Task: estimate the ML-r2SCAN+rVV10 result for melt-quenched amorphous 43.9Bi<sub>2</sub>O<sub>3</sub>·48.9PbO·7.2ZnO (remark: a learned potential made the glass).
Answer: volumetric mass density 8.17 g cm⁻³

Task: estimate the ML-r²SCAN result for amorphous Hf62Al23B7Cr8 (remark: a learned potential made the glass).
Answer: volumetric mass density 11.03 g cm⁻³

Q: What does ML-r2SCAN+rVV10 give for melt-quenched amorphous Se<sub>64</sub>S<sub>36</sub> (remark: a learned potential made the glass)?
A: The volumetric mass density is 3.44 g cm⁻³.

Task: estimate the ML-r2SCAN+rVV10 result for amorphous La43Al40Ga17 oxide (remark: a learned potential made the glass).
Answer: volumetric mass density 4.99 g cm⁻³